Estimated by a model fitted to DFT

At the ML-predicted DFT-r2SCAN level, Cr migration by the vacancy mechanism in Ge (Fd-3m) (diamond-cubic, on Ge's site, paired with a vacancy of Ge, charge 0) shows a migration barrier of 1.06 eV. At the ML-DFT-HSE06 level, a complex of Al substituting for Si and vanadium at an interstitial site in alpha-quartz SiO2 shows a binding energy ((Al_Si-vanadium_i)^•• formed from Al_Si^× + vanadium_i^••, positive = bound) of 1.46 eV. According to estimated DFT-HSE06, the (As_N + Na_i) complex in wurtzite AlN (P63mc) has a binding energy ((As_N-Na_i)^••• formed from As_N^•• + Na_i^•, positive = bound) of -0.64 eV. According to ML-predicted DFT-HSE06, B on Si's site next to a vacancy of Si in β-Si3N4 (P63/m) has a binding energy ((B_Si-V_Si)′′ formed from B_Si′ + V_Si′, positive = bound) of 0.19 eV.